Estimates from a network trained on simulations for materials that may not exist (not first-principles results).

| crystal | space group | method | result |
|---|---|---|---|
| Lu3Ru5Sb2 | P4/mbm | ML-r2SCAN | spectral width of the indefinite-permittivity range 0.000 eV |
| Ga2Dy5O2 | I4mm | ML-r2SCAN | absorptive part of the interband relative permittivity at 1.5 eV 22.3 |